# Machine-learning estimates for materials that may not exist (not first-principles results)

the SrZrO$_{3}$/PbSnO$_{3}$ interface (substrate: SrTiO$_{3}$(001)) was studied in an ML model of a dielectric-dependent hybrid with spin–orbit coupling (remark: this method failed a lab check), where its hole barrier from SrZrO$_{3}$ into PbSnO$_{3}$ equals -0.94 eV. Within ML-r²SCAN with HSE06 band edges, a Mo$_{2}$N/AlN(10-10) stack (remark: this method failed a lab check) is found to have a Φ$_{Bn}$ of 2.97 eV. Within ML-r²SCANh, BeGa$_{2}$N$_{2}$ (Cm, monoclinic) (remark: without LO-TO splitting) is found to have a top zone-centre optical mode of 810 cm⁻¹. Within ML-r2SCAN, dilute-limit Mg incorporation in body-centered cubic Mo is found to have a solution energy relative to the elemental solute of 0.80 eV. amorphous Ta$_{20.2}$Mg$_{14.6}$O$_{65.2}$ was studied in ML-r²SCAN+rVV10 (remark: a learned potential made the glass), where its formation energy per atom (E$_{form}$) equals -3.05 eV/atom. the (01-12) HfTi$_{3}$Ge$_{8}$ surface (P-3m1, trigonal) was studied in ML-r2SCAN, where its E$_{vac}$ − E$_{F}$ equals 4.33 eV. Sn$_{9}$H$_{6}$FNO$_{3}$P (P-1, triclinic) was studied in ML-r²SCAN+rVV10, where its m$_{e}$* equals 0.63 m_0. Within ML-r²SCAN+rVV10, amorphous Nb42Si30Zr28 oxide (remark: a learned potential made the glass) is found to have a formation energy per atom (E$_{form}$) of -3.08 eV/atom. Ba$_{6}$AlTlH$_{4}$ (Pm, monoclinic) was studied in ML-r²SCAN+rVV10, where its estimated band gap E$_{g}$ equals 0.00 eV. Within ML-r2SCAN, BaTaF7 (No. 14) is found to have a hole effective mass m$_{p}$* of 21.0 m_0. Within an ML model of a calculation of effective masses (r²SCAN on HSE06's structure, without spin-orbit coupling), Be2Ge3CN4 (P21) is found to have an average hole effective mass of 0.98 m_0. Within ML-r²SCAN+rVV10 with HSE06 band edges, the hexagonal Re(0001)/hexagonal InN(10-10) interface, coincidence cell 2 (remark: this method failed a lab check) is found to have a Φ$_{Bn}$ of -0.70 eV. The (001) surface of Bi6GeO (P-1) was studied in ML-r2SCAN, where its E$_{vac}$ − E$_{F}$ equals 3.95 eV. Within ML-r²SCAN+rVV10, Rb$_{5}$ErBr$_{8}$ (C2/m, monoclinic) is found to have a hole effective mass m$_{p}$* of 8.1 m_0. Within ML-r²SCAN+rVV10, a film of orthorhombic ScGe$_{2}$(010) on trigonal Ag$_{2}$BaS$_{2}$(0001) (remark: this method failed a lab check) is found to have a work of interfacial separation of 1.41 J/m^2. Within ML-r²SCAN+rVV10, a film of monoclinic TaSb$_{2}$(20-1) on trigonal CaMg$_{2}$As$_{2}$(0001) (remark: this method failed a lab check) is found to have a work of interfacial separation of 0.70 J/m^2. Within ML-r²SCAN+rVV10, SrY$_{2}$Te$_{4}$ (P4$_{2}$/mnm, tetragonal) is found to have a hole effective mass m$_{p}$* of 0.56 m_0. Within ML-r²SCAN+rVV10, HgMo$_{2}$Se$_{4}$ (P-3m1, trigonal) is found to have a bulk elastic modulus of 44.8 GPa. Within an ML model of a dielectric-dependent hybrid with spin–orbit coupling, β-Al1.25In0.25Ga0.5O3/β-Al0.5Ga1.5O3 on β-AlGaO3(010) (remark: this method failed a lab check) is found to have a hole barrier from β-Al$_{1.25}$In$_{0.25}$Ga$_{0.5}$O$_{3}$ into β-Al$_{0.5}$Ga$_{1.5}$O$_{3}$ of -0.20 eV. Within an ML model of a dielectric-dependent hybrid with spin–orbit coupling, the KTa$_{x}$Nb$_{1-x}$O$_{3}$ (x = 0.25)/LaGaO$_{3}$ interface (substrate: PbZr$_{0.5}$Ti$_{0.5}$O$_{3}$(001)) (remark: this method failed a lab check) is found to have a hole barrier from KTa$_{0.25}$Nb$_{0.75}$O$_{3}$ into LaGaO$_{3}$ of 0.20 eV. Within ML-HSE06, the (001) Ag$_{2}$HgSiTe$_{4}$ surface (I-42m, tetragonal) (from the bulk band edges) is found to have an IP of 4.98 eV. Within ML-r²SCAN, quasi-harmonic to first order, TmTa$_{2}$C$_{4}$ (Cmcm, orthorhombic) is found to have a mean linear thermal expansion coefficient at 300 K from r2SCAN of 5.8 ppm/°C. Eu incorporated on the Zn sublattice in Hg$_{2}$CdZnSeS$_{3}$ (Pmm2, orthorhombic) was studied in an ML model of the study of a defect (r²SCAN+rVV10, against HSE06's band edges) (remark: further charges may be stable), where its defect formation energy at mid-gap under the most favorable growth conditions equals 1.03 eV. K$_{6}$La$_{3}$YSc$_{2}$S$_{12}$ (C2, monoclinic) was studied in ML-r2SCAN, where its κ$_{L}$ (avg., isotopically pure, 300 K, r2SCAN-BTE) equals 2.04 W/(m·K). the rhombohedral PdCoO$_{2}$(01-12)/wurtz-kesterite Ag$_{2}$ZnSiS$_{4}$(010) interface was studied in ML-r²SCAN+rVV10 with HSE06 band edges (remark: this method failed a lab check), where its Φ$_{Bn}$ equals 1.55 eV. Ti$_{2}$FeCd$_{2}$ (I4/mmm, tetragonal) was studied in ML-r2SCAN, where its formation energy per atom equals -0.09 eV/atom. Within ML-r2SCAN, a NbPtSi/CdZnTe$_{2}$(110) stack is found to have an interfacial energy per unit area (γ$_{int}$) of 1.28 J/m^2. MnGaAlTe$_{4}$ (I-4, tetragonal) was studied in ML-r²SCAN+rVV10 (remark: without LO-TO splitting), where its top zone-centre optical mode equals 313 cm⁻¹. Within ML-r²SCAN with hybrid band edges, the a-Y$_{0.6}$Ga$_{0.4}$O$_{1.09}$N$_{0.27}$–GaN interface (remark: a learned potential made the glass; this method failed a lab check) is found to have a conduction band offset (CBO, barrier for electrons) of 0.94 eV. Within ML-r2SCAN, a dilute Ag solute in V (Im-3m) is found to have a solution energy relative to the elemental solute of 0.99 eV. Within ML-r2SCAN, Ho$_{3}$Ni$_{6}$In$_{2}$ (Im-3m, cubic) is found to have an unscreened plasma frequency of 2.08 eV. Within ML-r2SCAN, NaBeSb (P6$_{3}$/mmc, hexagonal) is found to have a formation energy per atom of -0.32 eV/atom.